Predictions of a model fitted to DFT for materials that may not exist (not calculations).

ML-r²SCAN+rVV10 run on F-43m SiGe(110) on I4/mmm Ba3In2O6(001) (remark: this method failed a lab check) finished: ideal work of separation = 1.09 J/m2
ML-r²SCAN+rVV10 run on MgGeAs₂(110) on a PtCoO₂(01-12) substrate (remark: this method failed a lab check) finished: ideal work of separation = 1.48 J/m2
ML-r²SCAN+rVV10 run on P-43n Ag3PO4(100) on F-43m AlSb(100) (remark: this method failed a lab check) finished: ideal work of separation = 2.26 J/m2
ML-r²SCAN+rVV10 run on LiH(100) on a PbS(111) substrate (remark: this method failed a lab check) finished: ideal work of separation = 0.26 J/m2
ML-r²SCAN+rVV10 run on P4/mmm MnPd(110) on Cmcm InI(010) (remark: this method failed a lab check) finished: ideal work of separation = 1.06 J/m2
ML-r²SCAN+rVV10 run on Nb₄O₅(101) on a Mo₂C(101) substrate (remark: this method failed a lab check) finished: ideal work of separation = 3.58 J/m2
ML-r²SCAN+rVV10 run on Sc₃InN(111) on a Ta₂Si(101) substrate (remark: this method failed a lab check) finished: ideal work of separation = 3.75 J/m2
ML-r²SCAN+rVV10 run on cubic ZrO₂(110) on a CdP₂(100) substrate (remark: this method failed a lab check) finished: ideal work of separation = 0.84 J/m2
ML-r²SCAN+rVV10 run on P6422 TaSi2(10-10) on I41/a NbO2(100) (remark: this method failed a lab check) finished: ideal work of separation = 2.00 J/m2
ML-r²SCAN+rVV10 run on Ca₂Ge(011) on a WC(11-20) substrate (remark: this method failed a lab check) finished: ideal work of separation = 2.47 J/m2
ML-r²SCAN+rVV10 run on Ag₂F(01-11) on a rhombohedral MoS₂(0001) substrate (remark: this method failed a lab check) finished: ideal work of separation = 0.61 J/m2
ML-r²SCAN+rVV10 run on P63/m Sr3GaN3(0001) on P-3m1 CaZn2P2(0001) (remark: this method failed a lab check) finished: ideal work of separation = 1.20 J/m2
ML-r²SCAN+rVV10 run on LaH₂(110) on a NiSi(001) substrate (remark: this method failed a lab check) finished: ideal work of separation = 2.30 J/m2
ML-r²SCAN+rVV10 run on YF₃(010) on a SiC₂N₄(110) substrate (remark: this method failed a lab check) finished: ideal work of separation = 0.36 J/m2
ML-r²SCAN+rVV10 run on InNbO₄(110) on a Sr₄As₂O(001) substrate, fit 2 (remark: this method failed a lab check) finished: ideal work of separation = 1.30 J/m2
ML-r²SCAN+rVV10 run on Bi₂Al₄O₉(010) on a SrAu₂O₄(110) substrate (remark: this method failed a lab check) finished: ideal work of separation = 1.11 J/m2
ML-r²SCAN+rVV10 run on HfO₂(010) [Pbca] on a Sc₂C(0001) substrate (remark: this method failed a lab check) finished: ideal work of separation = 3.06 J/m2
ML-r²SCAN+rVV10 run on R-3m PtCoO2(0001) on I4/mmm Pt2Si(112) (remark: this method failed a lab check) finished: ideal work of separation = 4.96 J/m2
ML-r²SCAN+rVV10 run on Fm-3m Mg2Si(110) on Fd-3m Si(100) (remark: this method failed a lab check) finished: ideal work of separation = 1.78 J/m2
ML-r²SCAN+rVV10 run on TaP(001) on a V₃Ge(100) substrate (remark: this method failed a lab check) finished: ideal work of separation = 4.85 J/m2
ML-r²SCAN+rVV10 run on PdTe₂(0001) on a LaScO₃(001) substrate (remark: this method failed a lab check) finished: ideal work of separation = 0.47 J/m2
ML-r²SCAN+rVV10 run on R-3m KLuS2(10-14) on I-42d CuBS2(103) (remark: this method failed a lab check) finished: ideal work of separation = 0.65 J/m2
ML-r²SCAN+rVV10 run on TaAs(001) on a MgSb₂O₆(100) substrate (remark: this method failed a lab check) finished: ideal work of separation = 4.52 J/m2
ML-r²SCAN+rVV10 run on P63/mmc PdTe(10-10) on I-42d CuInSe2(110) (remark: this method failed a lab check) finished: ideal work of separation = 0.55 J/m2